# A fitted model's guesses for materials that may not exist

ML-r2SCAN+rVV10 with HSE06 band edges run on gold(110)/1L WSSe (S side down) junction (remark: this method failed a lab check) finished: n-type Schottky barrier = 0.5 eV
ML-r2SCAN+rVV10 with HSE06 band edges run on monolayer InSe on Ag(110) (remark: this method failed a lab check) finished: n-type Schottky barrier = 0.1 eV
ML-r2SCAN+rVV10 with HSE06 band edges run on hafnium ditelluride/1L tungsten diselenide junction (remark: this method failed a lab check) finished: n-type Schottky barrier = 1.3 eV
ML-r2SCAN+rVV10 with HSE06 band edges run on lead(111)/1L MoSSe (S side down) junction (remark: this method failed a lab check) finished: n-type Schottky barrier = 0.2 eV
ML-r2SCAN+rVV10 with HSE06 band edges run on nickel(111)/1L antimony telluride junction (remark: this method failed a lab check) finished: n-type Schottky barrier = -0.3 eV
ML-r2SCAN+rVV10 with HSE06 band edges run on zirconium silicon selenide/1L phosphorene junction (remark: this method failed a lab check) finished: n-type Schottky barrier = 0.9 eV
ML-r2SCAN+rVV10 with HSE06 band edges run on monolayer MoSe2 on Cu(100) (remark: this method failed a lab check) finished: n-type Schottky barrier = 0.7 eV
ML-r2SCAN+rVV10 with HSE06 band edges run on nickel monoaluminide (110)/1L bismuth selenide junction (remark: this method failed a lab check) finished: n-type Schottky barrier = -0.7 eV
ML-r2SCAN+rVV10 with HSE06 band edges run on iron(100)/1L zirconium trisulfide junction (remark: this method failed a lab check) finished: n-type Schottky barrier = 0.2 eV
ML-r2SCAN+rVV10 with HSE06 band edges run on niobium carbide (100)/1L tungsten disulfide junction (remark: this method failed a lab check) finished: n-type Schottky barrier = 0.2 eV
ML-r2SCAN+rVV10 with HSE06 band edges run on cobalt disilicide (111)/1L germanium monosulfide junction (remark: this method failed a lab check) finished: n-type Schottky barrier = 1.3 eV
ML-r2SCAN+rVV10 with HSE06 band edges run on thallium(0001)/1L WSSe (Se side down) junction (remark: this method failed a lab check) finished: n-type Schottky barrier = 0.5 eV
ML-r2SCAN+rVV10 with HSE06 band edges run on monolayer MoTe2 on IrTe2 (remark: this method failed a lab check) finished: n-type Schottky barrier = 0.9 eV
ML-r2SCAN+rVV10 with HSE06 band edges run on Pt3Sn(111)/1L zirconium trisulfide junction (remark: this method failed a lab check) finished: n-type Schottky barrier = 0.2 eV
ML-r2SCAN+rVV10 with HSE06 band edges run on aluminum(111)/1L tin monoxide junction (remark: this method failed a lab check) finished: n-type Schottky barrier = 1.6 eV
ML-r2SCAN+rVV10 with HSE06 band edges run on monolayer SnS on Fe(110) (remark: this method failed a lab check) finished: n-type Schottky barrier = 0.9 eV